{"formula": "Zn0.4375Cd0.5625Se0.75Te0.25/CdTe on GaAs(001)", "xc": "ML-HSE06 with spin–orbit coupling", "remark": "this method failed a lab check", "Ec(CdTe) - Ec(Zn₀.₄₃₇₅Cd₀.₅₆₂₅Se₀.₇₅Te₀.₂₅) [eV]": 0.05}
{"formula": "interface of MgTe₀.₂₅S₀.₇₅ with In₀.₅₆₂₅Al₀.₄₃₇₅As₀.₉₃₇₅Sb₀.₀₆₂₅, strained to Zn₀.₁₂₅Cd₀.₈₇₅Se (001)", "xc": "ML-HSE06 with spin–orbit coupling", "remark": "this method failed a lab check", "Ec(In₀.₅₆₂₅Al₀.₄₃₇₅As₀.₉₃₇₅Sb₀.₀₆₂₅) - Ec(MgS₀.₇₅Te₀.₂₅) [eV]": -0.81}
{"formula": "interface of Al₀.₈₁₂₅In₀.₁₈₇₅As with AlSb₀.₀₆₂₅As₀.₉₃₇₅, strained to InP (001)", "xc": "ML-HSE06 with spin–orbit coupling", "remark": "this method failed a lab check", "Ec(AlAs₀.₉₃₇₅Sb₀.₀₆₂₅) - Ec(In₀.₁₈₇₅Al₀.₈₁₂₅As) [eV]": -0.13}
{"formula": "interface of Ga₀.₅In₀.₅P with In₀.₄₃₇₅Al₀.₁₈₇₅Ga₀.₃₇₅As, strained to GaAs₀.₁₉P₀.₈₁ (110)", "xc": "ML-HSE06 with spin–orbit coupling", "remark": "this method failed a lab check", "Ec(In₀.₄₃₇₅Al₀.₁₈₇₅Ga₀.₃₇₅As) - Ec(In₀.₅Ga₀.₅P) [eV]": -0.27}